Estimates, from a fitted model

Columns: ML-estimated band gap [eV]; ML-estimated bulk modulus [GPa]
Bi<sub>8</sub>Sn<sub>5</sub>Te<sub>17</sub> 0.21, 34.2
Co2BrNO3 2.59, 41.3
Hf0.7Ti0.3Se2 0.44, 37.5
La<sub>2</sub>SeI<sub>2</sub>O<sub>11</sub> 4.44, 60
CsPbBr<sub>2.8</sub>Cl<sub>0.2</sub> 2.38, 15.5
Pb<sub>2</sub>Se<sub>0.5</sub>S<sub>1.5</sub> 0.34, 53
Ag<sub>8</sub>S<sub>3</sub>SiSe<sub>3</sub> 1.16, 52
Zn<sub>0.05</sub>In<sub>0.95</sub>S<sub>0.05</sub>As<sub>0.95</sub> 0.61, 59
CsSn<sub>0.67</sub>Ge<sub>0.33</sub>Br<sub>3</sub> 1.91, 16.6
Ga2Sn2Se0.25S4.75 2.02, 32.9
Zn<sub>2</sub>InCuO<sub>4</sub> 2.17, 144
LiGa0.94Al0.06Ge2Se6 2.50, 31.0
Li<sub>2</sub>K<sub>2</sub>PbSe<sub>4</sub> 1.50, 19.0
K<sub>2</sub>Cd<sub>2</sub>PdBr<sub>8</sub> 2.17, 16.5
Cs<sub>2</sub>ZnGe<sub>3</sub>O<sub>8</sub> 5.00, 47.7
Be<sub>2.9</sub>Zn<sub>0.1</sub>Sb<sub>2</sub> 0.72, 66